Crystal & Space group & Case & Method & Remark & Result \\
\hline
NaTa3P4 & P-3m1 & (01-11) surface & ML-r2SCAN & - & work function 4.16 eV \\
Sc4W2GaB10 & P-6m2 & - & ML-r2SCAN & - & bulk modulus 214 GPa \\
chalcopyrite SnBeP$_2$ & - & Sm$_{\mathrm{Be}}$ center & ML-HSE06 & further charges may be stable; 4f levels left out & transition level above valence band (+1/0) 1.52 eV \\
Ba2Sr2AsNH2 & P21/m & - & ML-r2SCAN+rVV10 & - & shear modulus 21.0 GPa \\
a-Ge$_{26}$Se$_{33}$Ta$_{25}$S$_{16}$ & - & - & ML-r2SCAN+rVV10 & a learned potential made the glass & formation energy -0.51 eV/atom \\
VCsTeO$_6$ & P312, no. 149 & - & ML-r2SCAN & - & electron effective mass 1.07 electron masses \\
Sc$_2$GeAl$_3$ & Pmm2, no. 25 & - & ML-r2SCAN & - & bulk modulus 89 GPa \\
amorphous Si63Y37 oxynitride with 17% N & - & - & ML-r2SCAN & a learned potential made the glass & formation energy -2.90 eV/atom \\
Pd$_{10}$Sn$_{24}$Ag$_9$Mg$_5$ & C2/m, no. 12 & - & ML-PBEsol & - & bulk modulus 83 GPa \\
(100)-oriented ordered RaZrSe$_{1.5}$S$_{1.5}$ surface & Imma, no. 74 & - & ML-r2SCAN+rVV10 & - & surface energy 0.61 J/m² \\
Fm-3m NiSi2(110) on F-43m BN(100) & - & - & ML-r2SCAN+rVV10 & this method failed a lab check & work of separation 2.46 J/m² \\
amorphous B47Al36La17 oxide & - & - & ML-r2SCAN with HSE06's shift & a learned potential made the glass; this method failed a lab check & estimated Tauc gap 6.62 eV \\